# Learned estimates of DFT results for known or invented materials (not first-principles results)

[ML-DFT-r2SCAN] InPb3 (P21/m): localised surface plasmon Q factor (−ε1/ε2) for 633 nm light = 1.02
[ML-DFT-r2SCAN] Y2PtIrHf (Imm2): localised surface plasmon Q factor (−ε1/ε2) for 633 nm light = 0.07
[ML-DFT-r2SCAN] Pd5AuAl2 (Pbam): localised surface plasmon Q factor (−ε1/ε2) for 633 nm light = 0.22
[ML-DFT-r2SCAN] MgNbNi2 (P4/mmm): localised surface plasmon Q factor (−ε1/ε2) for 633 nm light = 0.34
[ML-DFT-r2SCAN] La2PdFe4Sn3 (P-4m2): localised surface plasmon Q factor (−ε1/ε2) for 633 nm light = 0.09
[ML-DFT-r2SCAN] LaPd3Cr2 (P6/mmm): localised surface plasmon Q factor (−ε1/ε2) for 633 nm light = 0.13
[ML-DFT-r2SCAN] La2Cu (Cmcm): localised surface plasmon Q factor (−ε1/ε2) for 633 nm light = 0.56
[ML-DFT-r2SCAN] CaY2Au3 (P4/mmm): localised surface plasmon Q factor (−ε1/ε2) for 633 nm light = 1.13
[ML-r²SCAN+rVV10] In4PbAs3 (I4/mcm): localised surface plasmon Q factor (−ε1/ε2) for 633 nm light = 0.04
[ML-DFT-r2SCAN] Ti6SbTe2 (P-62m): localised surface plasmon Q factor (−ε1/ε2) for 633 nm light = 0.20
[ML-DFT-r2SCAN] Y2Ni4Zn5 (Fmmm): localised surface plasmon Q factor (−ε1/ε2) for 633 nm light = 0.19
[ML-DFT-r2SCAN] VMo2Zn9 (P4/mmm): localised surface plasmon Q factor (−ε1/ε2) for 633 nm light = 0.01
[ML-DFT-r2SCAN] Sr2Ga7Al (P-4m2): localised surface plasmon Q factor (−ε1/ε2) for 633 nm light = 0.00
[ML-DFT-r2SCAN] Ti3WRu3 (R-3): localised surface plasmon Q factor (−ε1/ε2) for 633 nm light = 0.00
[ML-r²SCAN+rVV10] InLa2Sb3 (I4/mmm): localised surface plasmon Q factor (−ε1/ε2) for 633 nm light = 0.01
[ML-DFT-r2SCAN] Pd5Pt6Ga (R-3m): localised surface plasmon Q factor (−ε1/ε2) for 633 nm light = 0.92
[ML-DFT-r2SCAN] MgIn2Ga9 (P4/mmm): localised surface plasmon Q factor (−ε1/ε2) for 633 nm light = 2.05
[ML-DFT-r2SCAN] Ca2LaCu3 (P4mm): localised surface plasmon Q factor (−ε1/ε2) for 633 nm light = 0.66
[ML-DFT-r2SCAN] CaAu4Fe6 (P-6m2): localised surface plasmon Q factor (−ε1/ε2) for 633 nm light = 0.39
[ML-DFT-r2SCAN] ZrIr3 (I4/mmm): localised surface plasmon Q factor (−ε1/ε2) for 633 nm light = 0.05
[ML-DFT-r2SCAN] ZrTa4Mo5 (P4/mmm): localised surface plasmon Q factor (−ε1/ε2) for 633 nm light = 0.22
[ML-DFT-r2SCAN] Ca2AgPt4Ge3 (P-4m2): localised surface plasmon Q factor (−ε1/ε2) for 633 nm light = 0.56
[ML-DFT-r2SCAN] ThZn11Ru3Au3 (Immm): localised surface plasmon Q factor (−ε1/ε2) for 633 nm light = 0.20
[ML-DFT-r2SCAN] Ca6Zr4Ga11Cu3Pd12 (Amm2): localised surface plasmon Q factor (−ε1/ε2) for 633 nm light = 0.23